# Output of a DFT surrogate for possibly hypothetical materials

Crystal  Space group  Case  Theory  Remark  ε(+/0) − Ev [eV]
ordered MgSe0.75S0.25  Pmn21  Cr_Mg center  ML-r2SCAN+rVV10 with HSE06 band edges  further charges may be stable  1.33
Ni9Lu2C3O9F9  Pnma  V_F center  ML-HSE06  further charges may be stable  2.20
Ga5As3Se3  P2/m  Se_i center  ML-r2SCAN with HSE06 band edges  further charges may be stable  0.27
Tl4Au6Se5  P-62c  interstitial Se  ML-r2SCAN+rVV10 with HSE06 band edges  further charges may be stable  0.34
ordered Hg0.25Cd0.75Te  P-43m  In_Cd center  ML-DD-RSH-CAM  further charges may be stable  1.42
VCa3N3  Cmcm  C_N center  ML-HSE06  further charges may be stable  0.09
RbC4N5  P21/c  S_N center  ML-r2SCAN with HSE06 band edges  further charges may be stable  2.83
SnBeAsP  Cc  Se_P center  ML-r2SCAN with HSE06 band edges  further charges may be stable  1.21
Ca2Se3O8  P-1  F_O center  ML-r2SCAN with HSE06 band edges  further charges may be stable  2.51
AgYTe2  P-421m  I_Te center  ML-HSE06  further charges may be stable  1.45
HgAg4Ge2S7  Cc  Al_Ge center  ML-r2SCAN with HSE06 band edges  further charges may be stable  0.06
ordered In0.5Al0.5N  Pmc21  Ge_Al center  ML-HSE06  further charges may be stable  2.49
ZrTiO4  P-1  O vacancy  ML-r2SCAN with HSE06 band edges  further charges may be stable  4.00
TiSnO3  P21/m  Nb on Sn's site  ML-HSE06  further charges may be stable  2.22
Li2UO9P2  Pmmn  Ba_Li center  ML-r2SCAN with HSE06 band edges  further charges may be stable  3.20
Mg4YKSe4S2  P-3m1  V_S center  ML-HSE06  further charges may be stable  2.25
Pb3BiAuS5  R3m  Tm on Pb's site  ML-r2SCAN+rVV10 with HSE06 band edges  further charges may be stable; 4f levels left out  1.08
WZnO3F2  Cmcm  Al_Zn center  ML-r2SCAN with HSE06 band edges  further charges may be stable  4.45
double perovskite WMgSr2O6  I4/m  Mn_Mg center  ML-r2SCAN with HSE06 band edges  further charges may be stable  3.07
Na3BP2  P21/c  S_P center  ML-r2SCAN with HSE06 band edges  further charges may be stable  1.66
TaZnO3F  P-1  W_Ta center  ML-r2SCAN with HSE06 band edges  further charges may be stable  4.10
Cd3Te2Se  Cc  Mo_Cd center  ML-HSE06  further charges may be stable  0.94
Sr2BaF6  I4/mmm  S_F center  ML-r2SCAN with HSE06 band edges  further charges may be stable  3.58
CuGa2AsTe2  I-4m2  Mn on Cu's site  ML-r2SCAN+rVV10 with HSE06 band edges  further charges may be stable  0.87